README: all listed values are machine-learned estimates of what the stated method would give and should not be cited as calculations or measurements. Some random noise has been added.

If you need the dopant segregation energy (positive if the dopant prefers the semiconductor interior to every interface site) for substitutional antimony at the TiNi2Ga/Si (111) interface (remark: an idealized interface), ML-estimated r2SCAN gives -0.20 eV.
Question: For a defect pair of a substitutional Br atom and an interstitial W atom (Br_Ge–W_i) in diamond-cubic Ge (Fd-3m), what is the binding energy for neutral defects (positive if bound) in ML-estimated HSE06? Answer: about 1.90 eV.
In the case of the Nb (110)/YF3 (010) junction incorporating 8.4 atoms/nm² of hydrogen (remark: not checked against measurements), the relaxed adhesion energy (work per area to split the interface, minimized over which surface keeps the impurity) from ML-estimated r2SCAN is 0.25 J m⁻².
The short answer is that the ML-estimated r2SCAN solute segregation energy (energy with the dopant at its preferred interface site less that with it in the semiconductor) for the indium-on-Si substitution at the Nb3Sn (relaxed from COD 1523423)/Si (110) interface (remark: an idealized interface) is -1.5 eV.
Our ML-estimated r2SCAN+rVV10 estimate of the relaxed work of separation (cost per unit area of detaching the film, with the impurity on the more favourable face) for a layer of V (110) on a substrate of YOF (0001) with sulfur impurities at 1.4e15 cm⁻² sandwiched between them (remark: this method failed a lab check: a work of adhesion's change between two substrates) is 0.33 J m⁻².
Using ML-estimated r2SCAN, we find that the energy of segregation (dopant at the optimal interface site minus dopant in the semiconductor) for boron occupying one Si site at an interface site in the YGa (relaxed from COD 2310244)/Si (111) stack (remark: an idealized interface) is about -0.19 eV.
ML-estimated r2SCAN puts the relaxed work of separation (cost per unit area of detaching the film, with the impurity on the more favourable face) for the Nb (110)/HfSi2 (111) interface with 1.1e15 hydrogen atoms per square centimetre (remark: not checked against measurements) at 2.49 J m⁻².
